These calculated values have been blurred a little, so none is exact

{"compound": "baddeleyite-type HfO2", "system": "Sr_Hf-C_O complex", "method": "approximate hybrid DFT (HSE06)", "binding energy of the complex (isolated defects minus complex) for Fermi energy at mid-gap [eV]": 2.35}
{"compound": "sinoite (Si2N2O)", "system": "H_i-Al_Si complex", "method": "approximate hybrid DFT (HSE06)", "binding energy of the complex (isolated defects minus complex) for Fermi energy at the valence band edge [eV]": 0.21}
{"compound": "CaF2", "space_group": "Fm-3m", "system": "La on Ca's site next to Y on Ca's site", "method": "approximate hybrid DFT (HSE06)", "remark": "the host may rearrange around La_Ca–Y_Ca(0)", "binding energy of the complex (isolated defects minus complex) for neutral pair from neutral constituents [eV]": 0.83}
{"compound": "2H-MoS2", "space_group": "P63/mmc", "system": "Ti on Mo's site next to interstitial H", "method": "approximate hybrid DFT (HSE06)", "binding energy of the complex (isolated defects minus complex) for Ti_Mo^2- + H_i^+ ⇌ (Ti_Mo-H_i)^- [eV]": 1.11}
{"compound": "alpha-Al2O3", "space_group": "R-3c", "system": "Ga on Al's site next to interstitial H", "method": "approximate hybrid DFT (HSE06)", "remark": "some electrons of Ga_Al–H_i(-2) may be the host's own", "binding energy of the complex (isolated defects minus complex) for Ga_Al^- + H_i^- ⇌ (Ga_Al-H_i)^2- [eV]": 0.23}
{"compound": "ordered Hf0.5Zr0.5O2", "space_group": "Pc, No. 7", "system": "Ta_Hf-Al_Hf complex, an ordered alloy", "method": "approximate hybrid DFT (HSE06)", "binding energy of the complex (isolated defects minus complex) for Al_Hf^- + Ta_Hf^+ ⇌ (Al_Hf-Ta_Hf)^0 [eV]": 1.32}
{"compound": "hexagonal La2O3", "space_group": "P-3m1", "system": "N on O's site next to a vacancy of La", "method": "approximate hybrid DFT (HSE06)", "binding energy of the complex (isolated defects minus complex) for N_O^- + V_La^3- ⇌ (N_O-V_La)^4- [eV]": -0.97}
{"compound": "zinc blende Si0.5Ge0.5", "system": "V_Si-B_Si complex, an ordered alloy", "method": "approximate hybrid DFT (HSE06)", "remark": "B_Si–v_Si can rearrange into a lower defect; B_Si(-1) can rearrange into a lower defect", "binding energy of the complex (isolated defects minus complex) for neutral pair from neutral constituents [eV]": 0.68}
{"compound": "4H-SiC", "system": "Sc_Si-N_C complex", "method": "approximate hybrid DFT (HSE06)", "binding energy of the complex (isolated defects minus complex) for Fermi energy at the valence band edge [eV]": 1.04}
{"compound": "tetragonal SrTiO3", "space_group": "I4/mcm", "system": "Mg on Ti's site next to Nb on Ti's site", "method": "approximate hybrid DFT (HSE06)", "remark": "sensitive to the host's soft mode; the perfect host can distort, which the reference lacks", "binding energy of the complex (isolated defects minus complex) for Fermi energy at mid-gap [eV]": -0.09}
{"compound": "GaN", "system": "In_Ga-Ca_Ga complex", "method": "approximate hybrid DFT (HSE06)", "binding energy of the complex (isolated defects minus complex) for Ca_Ga^+ + In_Ga^0 ⇌ (Ca_Ga-In_Ga)^+ [eV]": -0.19}
{"compound": "monoclinic ZrO2", "space_group": "P21/c", "system": "Ca on Zr's site next to Y on Zr's site", "method": "approximate hybrid DFT (HSE06)", "binding energy of the complex (isolated defects minus complex) for Fermi energy at mid-gap [eV]": 0.02}
{"compound": "GaAs", "system": "V_Ga-V_As complex", "method": "approximate hybrid DFT (HSE06)", "remark": "v_As can rearrange into a lower defect; v_Ga can rearrange into a lower defect", "binding energy of the complex (isolated defects minus complex) for Fermi energy at the conduction band edge [eV]": 0.74}
{"compound": "ZnO", "system": "Na_Zn-Ag_Zn complex", "method": "approximate hybrid DFT (HSE06)", "remark": "a level of Na_Zn may be missing", "binding energy of the complex (isolated defects minus complex) for neutral pair from neutral constituents [eV]": 0.88}
{"compound": "HfSiO4", "space_group": "I41/amd, No. 141", "system": "P_Si-La_Hf complex", "method": "approximate hybrid DFT (HSE06)", "binding energy of the complex (isolated defects minus complex) for La_Hf^- + P_Si^+ ⇌ (La_Hf-P_Si)^0 [eV]": 0.22}
{"compound": "diamond-cubic Ge", "space_group": "Fd-3m", "system": "Ga on Ge's site next to P on Ge's site", "method": "approximate hybrid DFT (HSE06)", "binding energy of the complex (isolated defects minus complex) for Fermi energy at the conduction band edge [eV]": 0.84}